Approximate values from a learned model (not first-principles results):

BaTiO3/Ba0.5Pb0.5SnO3 on KTaO3(001) by an ML model of a dielectric-dependent hybrid + SOC (remark: this method failed a lab check) => band offset VBM(BaTiO3) − VBM(Ba0.5Pb0.5SnO3) 0.14 eV